However they are worded, all statements below give machine-learned estimates of the named method's results, not calculations or measurements. Some random noise has been added.

Within the surrogate r2SCAN+rVV10 approximation, the film-substrate work of separation (including relaxation, with the impurity remaining on the surface where it is more stable) for the Ni(001)/LiGaO2(010) interface with boron at an areal density of 11.2 nm^-2 (remark: this method failed a lab check: a work of adhesion's change between two substrates) takes the value about 2.8 J/m2.
Estimated work of separation (relaxed separated slabs minus the joined interface, per unit area, with the impurity on its preferred side) for TiAl(101) on TaN-terminated Ta2N(11-21) with 4.9e14 oxygen atoms per square centimetre trapped beneath the film (remark: this method has passed no lab check, and failed one on pairs that react) (surrogate r2SCAN+rVV10): 2.51 J/m2.
The value we adopt for the surrogate r2SCAN+rVV10 work of separation (relaxed separated slabs minus the joined interface, per unit area, with the impurity on its preferred side) of a film of Ta(110) on C-terminated Ti3AlC(111) with sulfur at a coverage of 0.38 ML at the interface (remark: this method has passed no lab check, and failed one on pairs that react) is about 2.8 J/m2.
According to surrogate r2SCAN+rVV10, the relaxed adhesion energy (work per area to split the interface, minimized over which surface keeps the impurity) for Cd(0001) bonded to tetragonal zirconia-structured HfO2(001) with oxygen at an areal density of 5.6 nm^-2 in between (remark: this method failed a lab check: a work of adhesion's change between two substrates) equals about 1.7 J/m2.
Here the relaxed work of separation (cost per unit area of detaching the film, with the impurity on the more favourable face) for a film of Cd(0001) on Ti2N(110) with hydrogen at an areal density of 13.1 nm^-2 at the interface (remark: this method has passed no lab check, and failed one on pairs that react) is given by surrogate r2SCAN+rVV10 as 1.0 J/m2.
Turning to the Cu(111)/Ti-terminated Ti5Si3(10-11) stack with an amount of nitrogen equivalent to 0.57 ML between the layers (remark: this method has passed no lab check, and failed one on pairs that react), the surrogate r2SCAN+rVV10 relaxed work of adhesion amounts to 2.00 J/m2.
For Sn(100) on LiNbO3(11-20) with 4.1 sulfur atoms per square nanometre between them (remark: not checked against measurements), we find the surrogate DFT (r2SCAN) relaxed work of separation (cost per unit area of detaching the film, with the impurity on the more favourable face) to be 0.36 J/m2.
With the surrogate DFT (r2SCAN) functional, the interfacial work of separation (both surfaces relaxed, impurity retained by the one that binds it more strongly) for the RuAl(110)-on-YOF(0001) interface carrying 8.1 chlorine atoms per square nanometre (remark: not checked against measurements) works out to about 0.1 J/m2.
Applied to the TiN(001)/TiSi-terminated Ti5Si3(0001) interface with oxygen at 1/4 monolayer coverage (remark: not checked against measurements), surrogate DFT (r2SCAN) gives the work of separation (relaxed separated slabs minus the joined interface, per unit area, with the impurity on its preferred side) as 1.1 J/m2.
